compound, space group, theory, Young's modulus [GPa]
Ni2PdIrO8, #35, ML-r2SCAN+U, 228
Sc3In3Sb4As2, #164, ML-r2SCAN meta-GGA, 69